{"formula": "Ac2Ni2IBrO12", "sg": "P-1", "case": "at 300 K", "xc": "ML-r²SCAN+U", "κ_lat without phonon-isotope scattering [W m⁻¹ K⁻¹]": 3.2}
{"formula": "Rh(111)/monolayer SnS2", "xc": "ML-r²SCAN+rVV10", "Wad (unrelaxed) [J m⁻²]": 3.2}
{"formula": "(11-1)-oriented Ti4Mo2Al3C3 surface", "sg": "C2/c", "xc": "ML-DFT (r2SCAN)", "E_vac − EF [eV]": 4.0}
{"formula": "AlC2O2", "sg": "C2/m", "xc": "ML-DFT (r2SCAN)", "conduction-band effective mass [mₑ]": 1.5}